Calculated results with some random noise added

{"compound": "cubic yttrium sesquioxide", "system": "fluorine replacing oxygen next to interstitial hydrogen", "method": "approximate HSE06", "transition level below conduction band (0/-1) [eV]": 0.26}
{"compound": "hexagonal lanthanum sesquioxide", "space_group": "P-3m1, no. 164", "system": "germanium replacing lanthanum next to germanium replacing lanthanum", "method": "approximate HSE06", "remark": "the host may rearrange around Ge_La–Ge_La(+3)", "transition level below conduction band (+3/+2) [eV]": 5.18}